Estimated by a model fitted to DFT

Calculations on the nearest-neighbour configuration of the Ca_Hf substitutional defect and substitutional B on the Hf site in baddeleyite-type HfO2 with ML-predicted HSE06 yield a fixed-charge binding energy for B_Hf(+1) + Ca_Hf(0) → B_Hf–Ca_Hf(+1) of 1.62 eV.